| Compound | Space group | System | Method | Result |
|---|---|---|---|---|
| orthorhombic Ca₂CuUS₅ | Ama2 | temperature: 300 | ML-r2SCAN | isotope-pure κph at T = 300 K, averaged over directions (BTE, r2SCAN) 1.25 W/(m K) |
| Ba2Cu2SiF12 | P-1 | at 300 K | ML-r2SCAN | isotopically pure κph 1.26 W/(m K) |